Approximate values from a learned model:

[ML-r2SCAN+rVV10] Bi2PSSr6 [#14]: shear modulus = 17.2 GPa
[ML-r²SCAN] ScPt6Ge6 [P6/mmm]: plasma frequency = 3.56 eV
[ML-r²SCAN] Y3NiSn2Au2 [P4mm], (001) surface: work function = 4.29 eV
[ML-r2SCAN and r2SCAN+rVV10] SrCdSe2 [Pmc21]: static dielectric constant = 11.8